Surrogate-model predictions

Within ML-estimated DFT-HSE06, the Ag_Hf-Va_Hf associate in m-hafnia is found to have a binding energy of the complex for neutral pair from neutral constituents (energy cost of separating the pair) of 1.2 eV.
The Lu_Mo-N_S associate in 2H-molybdenum disulphide was studied in estimated DFT-HSE06 (remark: shallow levels aren't counted), where its (-/2-) thermodynamic transition level above the valence band edge equals 0.84 eV.
The Ca_Ti-Ta_Ti associate in anatase (titania) was studied in ML-predicted DFT-HSE06 (remark: shallow levels aren't counted), where its (+/-) thermodynamic transition level above the valence band edge equals 1.15 eV.
Within estimated DFT-HSE06, the Al_Si-Be_Si associate in β-silicon carbide (remark: shallow levels aren't counted) is found to have an acceptor ionization energy (0/-) of 0.34 eV.
Within ML-estimated DFT-r2SCAN, S interstitial migration in zincblende gallium(III) phosphide (neutral charge state) is found to have a migration barrier of 1.01 eV.
Within ML-estimated DFT-HSE06, the Sc_Al-Se_N associate in w-aluminum nitride is found to have a binding energy of the complex for Sc_Al^0 + Se_N^+ → (Sc_Al-Se_N)^+ (energy cost of separating the pair) of 0.05 eV.
The Ca_Ga-F_i associate in InGaZnO4 (IGZO) (P2/m) (ordered alloy) was studied in ML-DFT-HSE06 (remark: shallow levels aren't counted), where its acceptor ionization energy (0/-) equals 0.93 eV.
The Ti_Be-Cu_i associate in wurtzite beryllia (P6_3mc) was studied in estimated DFT-HSE06 (remark: shallow levels aren't counted), where its (2-/3-) thermodynamic transition level above the valence band edge equals 9.11 eV.